Formula  Space group  Case  Theory  Remark  Defect formation energy E^f for a mid-gap Fermi level [eV]
InAl6Sb7  P63  Sb vacancy, in the growth that favours it most  ML-r2SCAN+rVV10 with HSE06 band edges  further charges may be stable  2.66